Machine-learned estimates follow: all values approximate what the named method would give, and none is a calculation or measurement. Some random noise has been added.

Density functional theory with estimated HSE06 hybrid DFT puts the binding energy of the complex (neutral defects, energy released on pairing) for the beryllium–strontium complex (Be$_\text{Si}$–Sr$_\text{Si}$) in diamond cubic Si (Fd$\bar{3}$m) at 1.81 eV.
In this work, the interstitial-to-cluster binding energy for the vacancy-centred B2V cluster in diamond-cubic Ge (Fd-3m) with the Au interstitial attached (remark: all defects neutral) at the estimated HSE06 hybrid DFT level is about 4.71 eV.
If you need the binding energy Eb (> 0 is attractive) for neutral pair from neutral constituents for a B–Hf defect pair (B_Ge–Hf_i) in zinc-blende Si0.5Ge0.5 (No. 216, alloy in an ordered configuration), estimated HSE06 hybrid DFT gives about 1.4 eV.
Note that the estimated HSE06 hybrid DFT binding energy (positive if they attract) (between neutral defects) for a Fe–Mn defect pair (Fe(Si)–Mn(Si)) in diamond cubic Si (Fd-3m) is about 1.21 eV.
Estimated binding energy (positive if they attract) (between neutral defects) for Hf on Si's site next to Sr on Si's site in diamond cubic Si (Fd-3m) (estimated HSE06 hybrid DFT): about 2.5 eV.
Based on estimated HSE06 hybrid DFT, the association energy for neutral pair from neutral constituents (energy released on pairing) for a nearest-neighbor Co_Si–Ru_Si pair in zinc blende SiGe (ordered alloy phase) is estimated at 0.54 eV.
The entry for a pair made of Zr in an interstitial position and W in an interstitial position in Si records the estimated HSE06 hybrid DFT pairing energy for neutral defects (positive if bound) as 1.2 eV.
The value we adopt for the estimated HSE06 hybrid DFT binding energy of the added interstitial of the defect in diamond cubic Si made by adding Mo at an interstitial site to a vacancy decorated with two Ge on adjacent substitutional sites (remark: all defects neutral) is about 3.0 eV.
